Estimates for ideal, clean interfaces

Crystal	Functional	Remark	Interface separation energy [J m-2]
tetragonal Mn2Au(110)/hexagonal Zr2N2S(0001) interface	surrogate r2SCAN+rVV10	this method failed a lab check: work of separation	1.79
cubic Cu3Au(100)/cubic SrTiO3(110) interface	surrogate r2SCAN+rVV10	this method failed a lab check: work of separation	1.15